These calculated values have been blurred a little, so none is exact

Compound	System	Theory	Transition level above valence band (+1/0) [eV]
monoclinic HfO2	titanium in place of one hafnium atom next to zirconium in place of one hafnium atom	approximate HSE06	0.06